Neural-network predictions for materials that may not exist (not calculations):

We ran ML-r2SCAN+U on orthorhombic Ag2SrCrF7 (P212121) and found that its predicted band gap is 2.65 eV.